NaSnBi3 in R-3m, no. 166 | ML-r2SCAN+rVV10 | density 7.62 g/cm³
ordered Sr1.5Ca0.5Si0.875Ge0.125 in Pna2_1, no. 33 | ML-r2SCAN | reflectance below the gap 0.324